Estimated by a model fitted to DFT

Task: estimate the surrogate r2SCAN+rVV10 result for Cmcm Y3Ge4 (001) on a Pnnm CaBr2 (010) substrate (remark: this method failed a lab check: work of separation).
Answer: work of interfacial separation 0.59 J/m^2

Q: What does surrogate r2SCAN+rVV10 give for I-42d CuBS2 (103) on a Fm-3m ZrO2 (110) substrate?
A: The work of interfacial separation is 0.74 J/m^2.

Task: estimate the surrogate r2SCAN+rVV10 result for Al (001)/B-terminated YB2 (0001) (remark: this method has passed no lab check, and failed one on pairs that react).
Answer: work of separation (WoS) 4.02 J/m^2

Q: What does surrogate r2SCAN+rVV10 give for Pm-3n Mo3Si (100) on an I4_1/a ZrGeO4 (001) substrate (remark: this method failed a lab check: work of separation)?
A: The work of interfacial separation is 1.56 J/m^2.

Q: What does surrogate r2SCAN+rVV10 give for R-3m CuCrO2 (1-102) on a P2_1/c SrBiO3 (10-1) substrate?
A: The work of interfacial separation is 1.7 J/m^2.

Task: estimate the surrogate r2SCAN+rVV10 result for C2/m NbTe2 (20-1) on a Fm-3m Pt (111) substrate.
Answer: work of interfacial separation 1.64 J/m^2

Task: estimate the surrogate r2SCAN+rVV10 result for Cmcm YSi (111) on an I4/mmm TiGa3 (101) substrate.
Answer: work of interfacial separation 2.26 J/m^2

Task: estimate the surrogate r2SCAN+rVV10 result for R3m CsGeI3 (11-20) on an I-42d CdSnAs2 (110) substrate.
Answer: work of interfacial separation 0.35 J/m^2

Q: What does surrogate r2SCAN+rVV10 give for P-3m1 CaI2 (0001) on a Pnma BaI2 (001) substrate?
A: The work of interfacial separation is 0.14 J/m^2.

Q: What does surrogate r2SCAN+rVV10 give for I4/mcm Hf2Si (101) on an Im-3m Na (100) substrate?
A: The work of interfacial separation is 1.03 J/m^2.

Q: What does surrogate r2SCAN+rVV10 give for Im-3m Nb (110) on an Immm Sr2PdO3 (001) substrate (remark: this method failed a lab check: work of separation)?
A: The work of interfacial separation is 1.75 J/m^2.

Q: What does surrogate r2SCAN+rVV10 give for P-6m2 MoC (11-20) on a P6_3/mmc Zr (0001) substrate?
A: The work of interfacial separation is 4.7 J/m^2.